Surrogate-model predictions

Ni(001) on Co-ended CoSi(111) (FeSi structure) / ML-estimated r2SCAN+rVV10 (remark: this method has passed no lab check, and failed one on pairs that react) / ideal work of separation 4.03 J/m²
film of Sr(111) on rock salt-type HfN(110) / ML-estimated r2SCAN+rVV10 (remark: this method has passed no lab check, and failed one on pairs that react) / ideal work of separation 2.15 J/m²